Q: What does ML-HSEsol give for Pb₇CrSn₈Sb₁₆ (P1, no. 1)?
A: The ΔEf is 0.03 eV per atom.

Task: estimate the ML-r2SCAN+rVV10 result for the Re (0001)–1L-α-In₂Se₃ (octahedral In down) interface.
Answer: unrelaxed work of separation W_sep 2.92 J/m^2

Task: estimate the ML-r2SCAN result for the neutral point defect V_N in Li₆MoN₄ (P4₂/nmc, no. 137) (N-rich growth conditions).
Answer: ΔEf 3.89 eV

Task: estimate the ML-PBE0 result for Cd₅Zn₂₂O₂₇ (Imm2, no. 44).
Answer: ΔEf -1.42 eV per atom

Q: What does ML-r2SCAN+rVV10 give for Na₂HgSnTe₂Se₂ (Fmm2, no. 42)?
A: The conduction-band effective mass is 0.214 m_0.

Task: estimate the ML-r2SCAN result for amorphous Ni₄₅Ti₃₀P₁₆Ta₉ (remark: a learned potential made the glass).
Answer: energy of formation -0.54 eV per atom

Task: estimate the ML-r2SCAN result for amorphous Fe₃₄B₃₇Co₂₉ (remark: a learned potential made the glass).
Answer: density 7.37 g cm⁻³

Task: estimate the ML-r2SCAN result for crystalline Nb₃HfC₄ in contact with a-ZrO₂ (remark: a learned potential made the glass; this method failed a lab check).
Answer: effective metal work function 4.00 eV

Task: estimate the ML-r2SCAN+rVV10 result for bilayer GeVSe4 (remark: this method failed a lab check).
Answer: ideal work of separation 0.322 J/m^2

Q: What does ML-r2SCAN with HSE06 band edges give for the point defect Li_Zn in Zn₂Ge₂As₃P (C2, no. 5) (remark: further charges may be stable)?
A: The (0/1−) CTL above the VBM is 0.02 eV.

Q: What does ML-r2SCAN+rVV10 with HSE06 band edges give for Nb (110) on MgTiO₃ (101̄4)?
A: The n-type SBH is 0.82 eV.

Task: estimate the ML-r2SCAN result for Sc₆GaS₄ (Cmcm, no. 63).
Answer: bulk elastic modulus 95 GPa

Q: What does ML-r2SCAN give for Zr₂Mn₃ (Cmcm, no. 63)?
A: The ΔEf is -0.06 eV per atom.

Task: estimate the ML-r2SCAN+rVV10 result for the Na₂Pt(OH)₆ bilayer (remark: this method failed a lab check).
Answer: ideal work of separation 0.620 J/m^2

Task: estimate the ML-r2SCAN result for amorphous 85.2Al₂O₃-14.8BaO (mol%) (remark: a learned potential made the glass).
Answer: static dielectric constant 8.9

Task: estimate the ML-r2SCAN result for CaP₃O₅ (Imm2, no. 44).
Answer: bulk elastic modulus 50.8 GPa